Estimated by a model fitted to DFT

estimated hybrid DFT (HSE06) gives N on C's site next to Zn on C's site in 4H-SiC [P63mc] (remark: shallow levels aren't counted) an ε(0/-1) − Ev of 1.36 eV.